Ir2CuInB (P4/mmm) by ML-r2SCAN => E_f -0.1 eV/atom
Ti2Ru3O10 (Cmmm) by ML-r2SCAN => E_f -2.0 eV/atom
Bi3Mg2Ta3O14 (R-3m) by ML-r2SCAN => E_f -2.5 eV/atom
Sr3Zr6Mn3Te6P5 (P-4m2) by ML-r2SCAN+rVV10 => E_f -1.3 eV/atom
ZrPt6Au (P63/mmc) by ML-PBEsol => E_f -0.5 eV/atom
PtMn7Sn8Bi16 (I4/mmm) by ML-r2SCANh => E_f 0.0 eV/atom
EuPd6SbBi4 (P-1) by ML-r2SCAN => E_f -0.4 eV/atom
Pr3Au2Al5 (P4/mbm) by ML-r2SCAN+rVV10 => E_f -0.6 eV/atom
CaSbCrWO6 (Pc) by ML-r2SCAN+U => E_f -2.3 eV/atom
InMg3Ag2 (P6/mmm) by ML-r2SCAN => E_f -0.1 eV/atom
Pd9Si2 (Pnma) by ML-r2SCAN => E_f -0.5 eV/atom
K3CaNb4O12 (P-6m2) by ML-r2SCAN => E_f -2.8 eV/atom